A neutral missing praseodymium atom (VPr) in tetragonal Pr-Ir-Ga compound PrIr2Ga4 (I4/mmm) (Pr-rich) was studied in ML-DFT (r2SCAN), where its ΔE_f equals 2.66 eV.